Estimates for ideal, clean interfaces

Pm-3m BaMoO3(100) on R-3m MoB2(10-14) was studied in estimated r²SCAN+rVV10, where its ideal work of separation (W$_{sep}$) equals 2.15 J m-2.